Machine-learning estimates, not calculations

Crystal & Method & Work of separation per unit area [J/m²] \\
\hline
strontium hafnate (101)/monoclinic alumina (100) stack & ML-r2SCAN+rVV10 & 1.8 \\